Estimated by a model fitted to DFT

At the ML-estimated HSE06 level, the Mo_Ga-Be_i pair in beta-Ga2O3 (C2/m) shows a binding energy (positive if they attract) (Mo_Ga(+3) + Be_i(+2) → Mo_Ga–Be_i(+5)) of -1.74 eV.
At the estimated HSE06 level, the 1NN complex of an extra O atom between lattice sites with one Li atom in an interstitial position in 4H-SiC shows an association energy for Li_i(+1) + O_i(0) → Li_i–O_i(+1) of 1.06 eV.
According to surrogate HSE06, a cobalt atom at an interstitial site beside a Te_Si substitution in diamond cubic Si (Fd-3m) has a complex binding energy with E_F at mid-gap of -0.15 eV.
According to estimated HSE06, the Te_F substitutional defect next to a single As atom replacing Ca in CaF2 (Fm-3m) has an energy released by the reaction As_Ca(-3) + Te_F(-1) → As_Ca–Te_F(-4) of 0.4 eV.
At the ML-estimated HSE06 level, the F_O-O_i pair in alpha-Al2O3 (R-3c) shows a binding energy for E_F pinned at the conduction band's bottom of 1.06 eV.
At the ML-predicted HSE06 level, Na on the Zn sublattice and a single Ga atom replacing Zn on neighbouring sites in zinc-blende ZnS shows a fixed-charge binding energy (q = 0) of 0.54 eV.
At the estimated HSE06 level, a C atom occupying an O site next to a vacant O site in anatase TiO2 shows a binding energy of the complex formed via C_O(-2) + v_O(+2) → C_O–v_O(0) of 0.57 eV.
At the estimated HSE06 level, a nearest-neighbor pair of a Na_i interstitial and Si at a Hf site in HfZrO4 (Pc) (an ordered alloy) shows an energy gain upon Si_Hf(0) + Na_i(+1) → Si_Hf–Na_i(+1) of 0.82 eV.
At the ML-HSE06 level, substitutional Ti on the B site as a nearest neighbour of an empty As lattice site in cubic BAs (F-43m) shows a charge-neutral pair binding energy of 2.69 eV.
According to ML-HSE06, a complex of a single C interstitial and the P_N substitutional defect at nearest-neighbour separation in cubic BN has a binding energy (positive if they attract) (P_N(0) + C_i(-2) → P_N–C_i(-2)) of 0.97 eV.
At the ML-HSE06 level, a Ti_Ge substitution paired with Zn in place of one Ge atom in germanium shows a binding energy (attraction positive) for Ti_Ge(0) + Zn_Ge(-2) + h⁺ → Ti_Ge–Zn_Ge(-1) of 0.24 eV.
At the ML-HSE06 level, the F_O-Cr_i pair in low quartz (SiO2) shows a binding energy (positive if they attract) (Fermi level at mid-gap) of 0.69 eV.